# Output of a DFT surrogate for real and hypothetical materials

ZnScInSe3 (zinc scandium indium selenide) in Cmcm
functional: ML-r²SCAN+rVV10
hole effective mass mh*: 0.56 m0